# Properties predicted by machine learning for materials that may not exist (not calculations)

With ML-r²SCAN+U, with HSE06's ε∞, we obtain for PdZnMoO6 (Pc) a static dielectric constant of 24.
With ML-r2SCAN, we obtain for Ge in Cu at 900 K a ΔG_seg at grain boundaries of -0.4 eV.
With ML-r2SCAN, we obtain for monoclinic praseodymium scandium niobium oxide Pr₂ScNbO₇ (C2, no. 5) an ion-clamped dielectric constant (r²SCAN) of 4.6.
Calculations on Pmmn Cu3Sn(100) on P-3m1 CaZn2P2(0001) with ML-r²SCAN+rVV10 (remark: this method failed a lab check) yield a separation work of 1.0 J m-2.
With ML-r²SCAN+rVV10, we obtain for 1L SnO/AuAl₂ (111) an unrelaxed separation energy per unit area of 0.8 J m-2.
With ML-r2SCAN, we obtain for monoclinic platinum tin oxide Pt₃SnO₈ (P2/m, no. 10) a hole effective mass of 2.2 m_0.
With ML-r2SCAN, we obtain for BaCaTa3VSi8O28 (P1) an ion-clamped dielectric constant (r²SCAN) of 3.0.
Calculations on the (001) triclinic Bi2 Br1 F4 Ga1 Se2 surface (P-1, no. 2) (from the bulk band edges) with ML-r²SCAN+rVV10 yield a valence band maximum below the vacuum level of 6.7 eV.
Calculations on ThZr2F12 (C2/m) with ML-r2SCAN (remark: without LO-TO splitting) yield a highest Γ-point phonon frequency of 620 cm^-1.
With ML-r2SCAN, we obtain for neutral Vac_{O} in monoclinic sodium actinium niobium oxide NaAc₂NbO₆ (P2₁/c, no. 14) (oxygen-rich environment) a formation enthalpy of 6.6 eV.
Calculations on Fe(110) on Zr-ended ZrB2(0001) (aluminium diboride structure) with ML-r²SCAN+rVV10 (remark: this method failed a lab check) yield an ideal work of separation (W_sep) of 4.6 J m-2.
Calculations on SrFeO4 (I41/a) with ML-r2SCAN yield an electron effective mass of 4 m_0.